Estimates from a network trained on simulations for materials that may not exist (not first-principles results):

At the ML-r²SCAN with HSE06 band edges level, substitutional Si on the Hf site in Hf2(CN2)N2 (#164) (remark: further charges may be stable) shows a (0/1−) acceptor level above the valence band of 3.27 eV. According to ML-r2SCAN, Sr4GeAs4 (#218) has a bulk modulus of 45.0 GPa. According to ML-r2SCAN, NiAg2Ge3Pd2S10 (#3) has a bulk modulus of 50.5 GPa. At the ML-HSE06 on a learned potential's paths level, Mg vacancy migration in Ca2MgBN3 (#176) (ion charge: 2, path: the easiest) shows a diffusion energy barrier of 1.74 eV.